Output of a DFT surrogate for known or invented materials (not first-principles results):

ordered MgSn0.5Ge0.5N2 [Pmn21, orthorhombic], (0 1 0) surface plane / ML-r²SCAN+rVV10 / ionization potential (IP) 4.88 eV
SiO2/HfO2 (amorphous, oxide dipole layer with Be/Te = 75/25) / ML-r²SCAN (remark: a learned potential made the glass; this method failed a lab check; the HfO2 is largely crystalline) / shift in threshold voltage -0.112 V
β-AlIn0.25Ga0.75O3/β-AlIn0.5Ga0.5O3 grown on β-Ga2O3(−201) / an ML model of a dielectric-dependent hybrid + spin-orbit coupling (remark: this method failed a lab check) / conduction band lineup (second layer measured from the first layer) -0.33 eV
barium magnesium bromide BaMg2Br6 [C2/m, monoclinic] / ML-r²SCAN+rVV10 / hole effective mass mp* 2.03 m_0
yttrium gold silicide YAu2Si2 [I4/mmm, tetragonal] / ML-r²SCAN / shear modulus 47.2 GPa
CoAu2(NH3)2(CN)4 [C2/c] / ML-r²SCAN+rVV10 / B0 27.0 GPa
TaAsO5 [P21/c, monoclinic], (1 1 0) surface plane, from the bulk band edges / ML-r²SCAN / ionization potential (IP) 9.50 eV
Si3As2Se8 [Pccm, orthorhombic] / ML-PBEsol+U (remark: without LO-TO splitting) / ω_max(Γ) 478 cm-1
amorphous Ga21Sb6S40Se33 / ML-HSE06 (remark: a learned potential made the glass) / estimated electronic band gap ignoring tail states 1.86 eV
BaLa3LuSi3O13 [P21, monoclinic] / ML-r²SCAN / shear modulus 55 GPa
GaN/InGaN (6.25% In) grown on ZnO(0001) / ML-HSE06 + spin-orbit coupling (remark: this method failed a lab check) / conduction band lineup (second layer measured from the first layer) -0.15 eV
Ba in Rh at 500 K / ML-r²SCAN / free energy of solute segregation to grain boundaries -2.18 eV
a-Si15.4B9.7Hf5.4Y5.4O64.2 / ML-r²SCAN+rVV10 (remark: a learned potential made the glass) / formation energy relative to the pure elements -3.10 eV atom⁻¹
manganese iron sulfide MnFe2S4 [I-42m, tetragonal] / ML-r²SCAN / hole effective mass mp* 2.34 m_0
Y2NiRhSb2 [P4/mmm] / ML-r²SCAN / unscreened plasma frequency 3.07 eV
Pd2Ga on BeTe(110) / ML-r²SCAN / interfacial energy σ 0.99 J m-2
Ta2Co21B6 [Fm-3m] / ML-r²SCAN / shear modulus 114 GPa
YSe3 in bilayer form / ML-r²SCAN+rVV10 (remark: this method failed a lab check) / work of separation 0.372 J m-2
RhIn in contact with BAs(110) / ML-r²SCAN with HSE06 band edges (remark: this method failed a lab check) / n-type Schottky barrier 1.52 eV
Ni(111) deposited on BaF2(111) / ML-r²SCAN+rVV10 with HSE06 band edges / n-type Schottky barrier 3.40 eV
Sc2Sb in contact with ZnO(000-1) / ML-r²SCAN with HSE06 band edges (remark: this method failed a lab check) / n-type Schottky barrier -0.04 eV
Pb(111) deposited on BaF2(111) / ML-r²SCAN+rVV10 with HSE06 band edges / n-type Schottky barrier 3.37 eV
HfTiMnGaSi2 [P3m1, trigonal] / ML-r²SCAN+rVV10 / estimated band gap Eg 0.00 eV
AgAu2GeS4 [I222, orthorhombic] / ML-r²SCAN / ρ(300 K) 115 μΩ-cm
Zn0.75Mg0.25S0.0625Te0.9375/CdS grown on InAs(001) / ML-HSE06 + spin-orbit coupling (remark: this method failed a lab check) / conduction band lineup (second layer measured from the first layer) -1.24 eV
Bi2AsSe2 [C2/m, monoclinic] / ML-G0W0 with spin-orbit coupling / estimated band gap Eg 0.37 eV
a-GeSiTe (atomic ratio Ge:Si:Te = 14:8:78) / ML-r²SCAN+D3 (remark: a learned potential made the glass) / energy of formation (E_form) 0.07 eV atom⁻¹
calcium cobalt rhodium boride Ca2CoRh4B4 [Fmmm, orthorhombic] / ML-r²SCAN / B0 173 GPa
calcium gold oxide CaAu2O4 [I41/a, tetragonal] / ML-DD-r²SCANH with spin-orbit coupling / estimated band gap Eg 3.71 eV
NaRa3Ti5Ta3O21 [P4/n, tetragonal] / ML-G0W0 with spin-orbit coupling / estimated band gap Eg 3.80 eV
TaMoPt6 [Pmm2] / ML-r²SCAN / B0 286 GPa
AgHg2InS4 [Cm] / ML-GW (G0W0 from HSE06) / estimated band gap Eg 0.84 eV